Machine-learning estimates, not calculations

Within ML-predicted HSE, oxygen-vacancy-assisted migration of oxygen-site sulfur in θ-Al2O3 (doubly negative) is found to have a migration barrier of 4.68 eV.
Within surrogate HSE, Be on Ti's site next to Nb on Ti's site in rutile TiO2 (P42/mnm) is found to have a binding energy (positive if they attract) (Fermi level at the host's own trapped hole's level) of 0.14 eV.
The vacancy-arsenic pair (VO–AsHf) in m-HfO2 was studied in ML-predicted HSE, where its binding energy (positive if they attract) (As_Hf(-3) + v_O(0) → As_Hf–v_O(-3)) equals 2.07 eV.
Interstitial tin (Sn_i) diffusion in 3C-SiC (net charge 0) was studied in surrogate r²SCAN, where its migration barrier equals 2.68 eV.
The nitrogen-lithium pair (N_i–Li_Ga) in hexagonal GaN was studied in ML-estimated HSE, where its binding energy (positive if they attract) (Li_Ga(0) + N_i(+2) → Li_Ga–N_i(+2)) equals 3.71 eV.
As migration by the vacancy mechanism in ZnTe (F-43m) (zinc-blende, on Te's site, paired with a vacancy of Te, charge 0) was studied in ML-estimated r²SCAN, where its migration barrier equals 1.75 eV.
Interstitial tellurium (Te_i) diffusion in α-quartz SiO2 (net charge 0) was studied in ML-estimated r²SCAN, where its migration barrier equals 0.64 eV.
Within surrogate HSE, the nickel-chromium pair (Ni_i–Cr_i) in bromellite (BeO) is found to have a binding energy (positive if they attract) (Cr_i(-1) + Ni_i(0) → Cr_i–Ni_i(-1)) of 1.33 eV.
Within estimated HSE, the tellurium-tellurium pair (TeN–TeN) in wurtzite AlN (remark: shallow levels aren't counted) is found to have a transition level above valence band (+4/+3) of 0.19 eV.
Within surrogate HSE, the lithium-carbon pair (Li_i–C_Zn) in wurtzite ZnO is found to have a binding energy (positive if they attract) (C_Zn(0) + Li_i(+1) → C_Zn–Li_i(+1)) of 0.87 eV.
Within ML-predicted r²SCAN, Zr migration by the interstitial mechanism in Y3Al5O12 (Ia-3d) (garnet, charge +2) is found to have a migration barrier of 1.19 eV.
Interstitial beryllium (Be_i) diffusion in fluorite-type CaF2 (doubly positive) was studied in ML-r²SCAN, where its migration barrier equals 0.93 eV.
Within surrogate HSE, Cu on Ga's site next to Sr on Ga's site in zinc-blende GaAs (F-43m) is found to have a binding energy (positive if they attract) (between neutral defects) of 0.55 eV.
Germanium-vacancy-assisted migration of germanium-site iron in rutile GeO2 (triply negative) was studied in surrogate HSE, where its migration barrier equals 2.85 eV.
B migration by the interstitial mechanism in LaAlO3 (R-3c) (rhombohedral, charge +1) was studied in ML-predicted r²SCAN, where its migration barrier equals 1.61 eV.
Within ML-predicted HSE, the zirconium-fluorine pair (ZrSi–FO) in sinoite (Si2N2O) is found to have a binding energy (positive if they attract) (F_O(-1) + Zr_Si(0) → F_O–Zr_Si(-1)) of 1.05 eV.
Within estimated HSE, the sodium-aluminum pair (NaHf–AlZr) in monoclinic Hf1 O4 Zr1 (Pc) (compositionally ordered alloy) (remark: shallow levels aren't counted) is found to have a transition level above valence band (-2/-4) of 2 eV.
Within surrogate HSE, Li on B's site next to Nb on B's site in h-BN (P63/mmc) is found to have a binding energy (positive if they attract) (Fermi level at the conduction band's bottom) of 0.36 eV.
The rhenium-germanium pair (ReZr–GeZr) in monoclinic ZrO2 (P2_1/c) was studied in ML-HSE, where its binding energy (positive if they attract) (Ge_Zr(-2) + Re_Zr(-2) → Ge_Zr–Re_Zr(-4)) equals -0.5 eV.
Interstitial cadmium (Cd_i) diffusion in diamond-cubic C (doubly positive) was studied in estimated r²SCAN, where its migration barrier equals 2.26 eV.
Within ML-predicted HSE, the beryllium-beryllium pair (Be_i–Be_Si) in β-Si3N4 (P6_3/m) (remark: shallow levels aren't counted) is found to have a transition level above valence band (0/-2) of 5.05 eV.
Within ML-HSE, Sn on Al's site next to Zn on Al's site in zinc-blende AlAs (F-43m) is found to have a binding energy (positive if they attract) (Fermi level at the valence band's top) of 0.34 eV.
The cobalt-carbon pair (Co_i–C_i) in diamond cubic Si was studied in ML-predicted HSE, where its binding energy (positive if they attract) (C_i(-1) + Co_i(+1) → C_i–Co_i(0)) equals 1.48 eV.
Within estimated HSE, the hydrogen-carbon pair (H_i–C_i) in cubic Y2O3 (Ia-3) (remark: shallow levels aren't counted) is found to have a transition level below conduction band (+3/+1) of 3.23 eV.